{"compound": "SnBa2", "space_group": "Pnma, #62", "system": "Mg_Sn defect", "method": "ML-DD-RSH-CAM", "remark": "further charges may be stable", "(0/−) acceptor level below the conduction band [eV]": 0.08}
{"compound": "Ti2PoO6", "space_group": "P-1, #2", "method": "ML-r2SCAN", "conduction-band density-of-states effective mass [m_0]": 3.1}